Compound	Space group	Method	Bulk modulus [GPa]
Cd₂PI	Pna2₁	ML-r2SCAN+rVV10	34